At the ML-HSE06 with spin–orbit coupling level, an InP₀.₇₅Sb₀.₂₅/GaSb heterostructure, pseudomorphic on InAs(001) (remark: this method failed a lab check) shows a conduction band discontinuity ΔE_c (positive if higher in GaSb) of 0.53 eV.